# ML estimates for real and hypothetical materials (not first-principles results)

According to ML-DFT (r2SCAN), La3HfC3 (space group Cmcm) has an abs. cross section per particle volume (small sphere in water, 700–1350 nm) of 5.61 μm²/μm³.